Neural-network predictions for real and hypothetical materials (not first-principles results).

We ran ML-r²SCAN+U and HSE06 on MgSnB2O5 (P-1) and found that its static relative permittivity is 11.7.
When Tl5Y2Gd3O15 (P21/c) is calculated with ML-r²SCAN, the static relative permittivity is 22.8.
We ran ML-r²SCAN+U and HSE06 on WTlNaF6 (P-31c) and found that its static relative permittivity is 8.6.
We ran ML-r²SCAN+U, with HSE06's ε∞ on CoLa2CaO6 (P-1) and found that its static relative permittivity is 23.1.
When AgCsSiTe3 (C2/m) is calculated with ML-r²SCAN+rVV10, the static relative permittivity is 9.5.
We ran ML-r²SCAN, with HSE06's ε∞ on MnSc2Ca4O12 (Cm) and found that its static relative permittivity is 15.4.
We ran ML-r²SCAN on AlLaBaO4 (P21/m) and found that its static relative permittivity is 19.5.
When Mo3BaO10 (P21/c) is calculated with ML-r²SCANh, the static relative permittivity is 21.2.
When Ag2PbBaS2F2 (P4mm) is calculated with ML-r²SCAN, the static relative permittivity is 44.3.
When BaCrF4 (C2/m) is calculated with ML-r²SCAN+U and HSE06, the static relative permittivity is 8.1.
When La3Ca2Sb3O14 (R-3m) is calculated with ML-r²SCAN, the static relative permittivity is 17.8.
When TaAlPdO6 (P42nm) is calculated with ML-r²SCAN+U and PBEsol+U, the static relative permittivity is 19.3.
When LaInO3 (Pnma) is calculated with ML-r²SCAN, the static relative permittivity is 25.0.
We ran ML-r²SCAN on LaOCl (P4/nmm) and found that its static relative permittivity is 15.1.
When Ag2La3Li13Sb8 (Cmce) is calculated with ML-r²SCAN, the static relative permittivity is 25.1.
We ran ML-r²SCANh on InNaO3 (R-3) and found that its static relative permittivity is 7.4.
We ran ML-r²SCAN+U and HSE06 on SnCo(HCO2)3 (P6322) and found that its static relative permittivity is 9.0.
We ran ML-r²SCAN and r²SCAN+rVV10 on Ga4Se3 (Pnnm) and found that its static relative permittivity is 24.0.
We ran ML-r²SCAN on BeZnSn4Se4O14 (P-4) and found that its static relative permittivity is 12.6.
We ran ML-r²SCAN+rVV10 on MgAg2GeS4 (I-42m) and found that its static relative permittivity is 8.1.
When PdAg6Sr2F20 (I422) is calculated with ML-r²SCAN, the static relative permittivity is 6.8.
When Na3LiC2N4 (R-3) is calculated with ML-r²SCAN, the static relative permittivity is 6.18.
When BaFe3O(VO4)3 (P21/m) is calculated with ML-r²SCAN+U and HSE06, the static relative permittivity is 14.8.
We ran ML-r²SCAN+rVV10 on V3NbO10 (P4/n) and found that its static relative permittivity is 47.5.
We ran ML-PBE0 on TaKCs2O4 (R-3) and found that its static relative permittivity is 7.6.
When Al7FeSc4Lu4O24 (P-1) is calculated with ML-HSE, the static relative permittivity is 18.0.
When ULuO3 (P21/c) is calculated with ML-r²SCAN+U and HSE06, the static relative permittivity is 20.6.
When Cu3NbO4 (P63) is calculated with ML-r²SCAN and HSE06, the static relative permittivity is 10.2.
When LiCd2GaSe4 (I-4) is calculated with ML-r²SCAN+rVV10, the static relative permittivity is 9.0.
We ran ML-r²SCAN on TaGaF6 (P1) and found that its static relative permittivity is 13.4.
We ran ML-r²SCAN+U and HSE06 on AlLaF6 (R-3) and found that its static relative permittivity is 8.6.
We ran ML-r²SCAN on RbSi2P3O12 (R-3) and found that its static relative permittivity is 6.7.